Estimated by a model fitted to DFT

formula; functional; remark; interface separation energy [J/m²]
cubic SrHg (110) on top of cubic Li2Te (111); surrogate r2SCAN+rVV10; this method failed a lab check: work of separation; 0.6
Fm-3m Ir2P(110) on I4/m Ga2Te5(101); surrogate r2SCAN+rVV10; this method failed a lab check: work of separation; 1.7